Mn$_2$Fe$_3$Ge$_2$ (R3m, #160) was studied in ML-DFT-r2SCAN, where its ħω_p equals 3.33 eV.
NbMo$_{14}$Cr (P4/mmm, #123) was studied in ML-r2SCAN, quasi-harmonic to first order, where its mean linear thermal expansion coefficient at room temperature from r2SCAN equals 5.6 ppm/K.
Within ML-r2SCAN+rVV10 with HSE06 band edges, cubic YZn (111)/rhombohedral NiTiO$_3$ (0001) (remark: this method failed a lab check) is found to have an electron injection barrier of 0.77 eV.
Within ML-r2SCAN with HSE06 band edges, Rh2Sn on β-Ga2O3(010) (remark: this method failed a lab check) is found to have an electron injection barrier of 1.06 eV.
Within ML-r2SCAN+rVV10, C$_{20}$H$_{17}$WO (P$\bar{1}$, #2) is found to have an effective mass of holes of 13.1 mₑ.
amorphous Pr0.9Si0.1O1.55 on GaN was studied in ML-r2SCAN with hybrid band edges (remark: a learned potential made the glass; this method failed a lab check; 4f levels left out), where its CBO (Pr$_{0.9}$Si$_{0.1}$O$_{1.55}$ relative to GaN) equals 1.75 eV.
PrBiS (Pnma, #62) was studied in ML-r2SCAN+rVV10, where its bulk modulus B$_0$ equals 68 GPa.
Li$_{12}$La$_3$As$_7$ (P1, #1) was studied in ML-DFT-r2SCAN, where its electron band mass equals 0.78 mₑ.
a tetragonal GeO$_2$ (101)/rhombohedral SnSb$_2$Te$_4$ (0001) heterostructure was studied in ML-r2SCAN+rVV10 with HSE06 band edges, where its VBO (GeO$_2$ relative to SnSb$_2$Te$_4$) equals -3.47 eV.
Within ML-HSE06+SOC, the Al$_{0.25}$Ga$_{0.75}$As/AlAs interface, strained to GaAs (001) (remark: this method failed a lab check) is found to have a CBO (AlAs relative to Al$_{0.25}$Ga$_{0.75}$As) of -0.10 eV.
BaSi on AlGaN$_2$ (000$\bar{1}$) was studied in ML-r2SCAN with HSE06 band edges (remark: this method failed a lab check), where its electron injection barrier equals 2.27 eV.
A missing Te atom in SrAl$_2$Te$_4$ (Fddd, #70) was studied in ML-DD-RSH-CAM (remark: further charges may be stable), where its acceptor level (-/0) above E$_v$ equals 2.29 eV.